Surrogate-model predictions

TiN(100) [Fm$\bar{3}$m]/ScGe$_{2}$(001) [Cmcm] junction by estimated r2SCAN+rVV10 -> ideal work of separation (W$_{sep}$) 1.34 J m⁻²
MnIr(110) [P4/mmm]/Nb$_{2}$GaC(0001) [P6$_{3}$/mmc] junction by estimated r2SCAN+rVV10 -> ideal work of separation (W$_{sep}$) 5.25 J m⁻²
P-6m2 TaN(10-10) on F-43m CdSe(100) by estimated r2SCAN+rVV10 (remark: this method failed a lab check: work of separation) -> ideal work of separation (W$_{sep}$) 0.44 J m⁻²
P21/c Sr2B2O5(001) on Fm-3m CeO2(110) by estimated r2SCAN+rVV10 -> ideal work of separation (W$_{sep}$) 1.92 J m⁻²
V$_{3}$S(110) [I$\bar{4}$2m]/Ta$_{2}$Se(001) [P4/nmm] junction by estimated r2SCAN+rVV10 -> ideal work of separation (W$_{sep}$) 1.21 J m⁻²
I4/mmm In(101) on R-3m B13C2(01-12) by estimated r2SCAN+rVV10 -> ideal work of separation (W$_{sep}$) 2.22 J m⁻²
AlN(10$\bar{1}$0) [P6$_{3}$mc]/GaF$_{3}$(01$\bar{1}$2) [R$\bar{3}$c] junction by estimated r2SCAN+rVV10 -> ideal work of separation (W$_{sep}$) 1.63 J m⁻²
TaIrTe$_{4}$(001) [Pmn2$_{1}$]/NiSb(10$\bar{1}$1) [P6$_{3}$/mmc] junction by estimated r2SCAN+rVV10 -> ideal work of separation (W$_{sep}$) 1.2 J m⁻²
Rh(110) [Fm$\bar{3}$m]/HfB$_{2}$(11$\bar{2}$0) [P6/mmm] junction by estimated r2SCAN+rVV10 -> ideal work of separation (W$_{sep}$) 5.13 J m⁻²
Pm-3m VTc(110) on R-3c LaAlO3(11-20) by estimated r2SCAN+rVV10 (remark: this method failed a lab check: work of separation) -> ideal work of separation (W$_{sep}$) 2.02 J m⁻²
Pt$_{3}$Te$_{4}$(0001) [R$\bar{3}$m]/YbHg(111) [Pm$\bar{3}$m] junction by estimated r2SCAN+rVV10 -> ideal work of separation (W$_{sep}$) 1.43 J m⁻²
NbB(010) [Cmcm]/ZnCl$_{2}$(110) [Pna2$_{1}$] junction by estimated r2SCAN+rVV10 (remark: this method failed a lab check: work of separation) -> ideal work of separation (W$_{sep}$) 1.57 J m⁻²